Q: What does ML-r²SCAN+rVV10 with HSE06 band edges give for tetragonal CdSnAs2(101)/tetragonal ZrO2(101)?
A: The valence band step from the substrate to the film is 3.61 eV.

Q: What does ML-r²SCAN+rVV10 with HSE06 band edges give for P-3m1 MgCl2(0001) on Im-3 IrSb3(110)?
A: The valence band step from the substrate to the film is -4.91 eV.

Q: What does ML-r²SCAN+rVV10 with HSE06 band edges give for R-3m KHoS2(0001) on Fdd2 Au2O3(110), fit 2 (remark: 4f levels left out)?
A: The valence band step from the substrate to the film is 0.68 eV.

Task: estimate the ML-r²SCAN+rVV10 with HSE06 band edges result for tetragonal ZnF2(110)/cubic BaSnO3(100), coincidence cell 3.
Answer: valence band step from the substrate to the film -1.74 eV

Task: estimate the ML-r²SCAN+rVV10 with HSE06 band edges result for orthorhombic La3TaO7(001)/antiperovskite Na3OCl(110), coincidence cell 2.
Answer: valence band step from the substrate to the film -0.55 eV

Task: estimate the ML-r²SCAN+rVV10 with HSE06 band edges result for P21/m HfSe3(10-1) on Pm-3m SrTiO3(110), fit 2.
Answer: valence band step from the substrate to the film 2.75 eV

Task: estimate the ML-r²SCAN+rVV10 with HSE06 band edges result for cubic ZnGa2O4(110)/rhombohedral Al4C3(0001).
Answer: valence band step from the substrate to the film -3.25 eV

Q: What does ML-r²SCAN+rVV10 with HSE06 band edges give for tetragonal HfO2(100)/β-NaN3(01-12)?
A: The valence band step from the substrate to the film is -0.38 eV.